Machine-learning estimates, not calculations

Calculations on ZnTe(110) [F-43m] with a CuAl2(110) [I4/mcm] overlayer with estimated r²SCAN+rVV10 (remark: this method failed a lab check: work of separation) yield a work of separation of 0.81 J/m².
With estimated r²SCAN+rVV10, we obtain for Cu2CdSiS4(010) [Pmn21] with a BiVO4(11-1) [C2/c] overlayer a work of separation of 0.42 J/m².